Approximate values: calculated results with some random noise added.

Turning to the Hf-O pair (Hf_La–O_i) in A-lanthanum(III) oxide (remark: the host may rearrange around Hf_La–O_i(-3)), the approximate r²SCAN (3−/1−) thermodynamic transition level above the valence band edge amounts to 4.85 eV.
Note on the La-H pair (La_Ca–H_i) in fluorite calcium fluoride: metastable (0/1+) thermodynamic transition level below the conduction band edge with approximate HSE06 is about 4.39 eV.
The approximate r2SCAN+rVV10 with HSE06 band edges data give the conduction band step from ScAlO3 to Ge for a cubic germanium(110)/orthorhombic scandium aluminate (100) junction as -1.60 eV.
If you need the hole tunneling barrier for amorphous Be0.7Si0.3O1.3 on monolayer WS2 (remark: a learned potential made the glass; this method failed its lab check), approximate r2SCAN with hybrid band edges gives 3.04 eV.
We report the approximate PBE0 (0/1+) thermodynamic transition level above the valence band edge for a vacant B site (Va_B) in c-boron nitride as 1.02 eV.
For a system consisting of the Cl-Zr pair (Cl_O–Zr_Al) in alpha-aluminium oxide (R-3c) (remark: Cl_O–Zr_Al(-2) has rearranged away from the named sites; the host may rearrange around Cl_O–Zr_Al(-2); some electrons of Cl_O–Zr_Al(-3) may be the host's own), the approximate HSE06 (3−/2−) thermodynamic transition level below the conduction band edge is -0.34 eV.
Density functional theory with approximate HSE06 with spin–orbit coupling puts the electron barrier height shift for Sn for Si in plane 2 (site 1, with 1 Ge and 3 Si as neighbours) at a contact of amorphous Ti0.50(Si,Ge)0.50 on Si0.5Ge0.5, sample 13 at about 0.08 eV.
In this work, the association energy (positive means attraction) for Y_Hf′ + H_i^{•} → (Y_Hf–H_i)^{×} for Y on Hf's site next to interstitial H in HfZrO4 (Pc, an ordered alloy) at the approximate HSE06 level is 0.30 eV.
For the conduction band step from Al0.9375Ga0.0625As0.375Sb0.625 to GaSb for the Al0.9375Ga0.0625As0.375Sb0.625/gallium antimonide heterojunction, coherently strained to (001)-oriented Al0.125Ga0.875Sb, the approximate HSE06 with spin–orbit coupling value is about -0.2 eV.
When interstitial F in CaF2 (Fm-3m) (remark: the host may rearrange around F_i(+1)) is treated with approximate r²SCAN, the (0/1+) thermodynamic transition level above the valence band edge is -0.20 eV.
Evaluating the unrelaxed work of adhesion for the antimony(0001)/tin selenide monolayer contact with approximate r2SCAN+rVV10 gives 0.02 J/m².
Approximate r2SCAN+rVV10 with HSE06 band edges puts the conduction band step from MoTe2 to Pr2O2S for a trigonal praseodymium oxysulfide (0001)/hexagonal molybdenum ditelluride (0001) junction (remark: 4f levels left out) at 1.95 eV.
In approximate r²SCAN, the association energy (positive means attraction) for Sn_Ga^{•} + Va_Ga′′ → (Sn_Ga–Va_Ga)′ associated with the Sn-vacancy pair (Sn_Ga–Va_Ga) in zinc blende gallium(III) arsenide (remark: Sn_Ga–v_Ga can rearrange into a lower defect; v_Ga can rearrange into a lower defect) is about 0.38 eV.
System: the Bi-P pair (Bi_Si–P_Si) in diamond cubic silicon; functional: approximate HSE06; association energy (positive means attraction) for neutral defects: 1.1 eV.
The association energy (positive means attraction) for neutral defects for the Cd-O pair (Cd_In–O_P) in zinc blende indium(III) phosphide (F-43m), according to approximate HSE06, is 2.0 eV.
Within approximate r²SCAN, the migration barrier within the (0 0 1) plane for interstitial Mo diffusion in beryllia (P63mc, wurtzite, q = +2, unpaired electrons: 2) comes to 1.83 eV.
